Calculated results with some random noise added

1. baddeleyite-type hafnium dioxide, oxygen-site sulfur next to hafnium-site lutetium (SO–LuHf): approximate HSE06 (remark: the host may rearrange around Lu_Hf–S_O(+5); Lu_Hf–S_O(+5) may not be converged; a level of Lu_Hf–S_O may be missing) (5+/3+) CTL above the VBM 1.27 eV